Estimated by a model fitted to DFT

{"formula": "TeO2 (101) (paratellurite structure)–Pb (001) interface", "xc": "ML-r2SCAN+rVV10", "remark": "this method failed a lab check: a work of adhesion's change between two substrates", "work of interfacial separation per unit area [J m⁻²]": 0.37}
{"formula": "Pm-3m TiRu (110) grown on P-6m2 ZrTe (11-20)", "xc": "ML-r2SCAN+rVV10", "interface separation energy [J m⁻²]": 2.53}